Estimates from a network trained on simulations.

Crystal, Symmetry, Functional, Remark, Result
Sr4Ca4MgSn3, I4/mmm, ML-r2SCAN meta-GGA, -, formation energy -0.56 eV/atom
Ta8Hf, P41, ML-r2SCAN meta-GGA, -, estimated band gap 0.00 eV
Al0.125Ga0.875As0.375Sb0.625–Si0.46875Ge0.4375Sn0.09375 heterointerface on Si0.78125Ge0.21875(001), -, ML-HSE06 + spin-orbit coupling, this method failed a lab check, electron barrier from the first layer into the second -0.23 eV
TiGeSb6Te6Se6, Pm, ML-r2SCAN+rVV10, -, mean lattice thermal conductivity with one isotope of each element at 300 K by the Boltzmann equation in r2SCAN 1.21 W/(m K)